Calculated results with some random noise added

Formula & Space group & Case & Functional & E_bind for Zr_Hf⁰ + Hᵢ⁺¹ → (Zr_Hf–Hᵢ)⁺¹ (> 0 is attractive) [eV] \\
\hline
HfO2 & Pca21 & Zr on Hf's site next to interstitial H & approximate HSE06 & 0.55 \\